Machine-learning estimates, not calculations

Crystal & Method & Interfacial work of separation [J/m²] \\
\hline
V₃Si(110) [Pm-3n]/Pd₂₀Te₇(11-20) [R-3] interface & estimated r2SCAN+rVV10 & 4.17 \\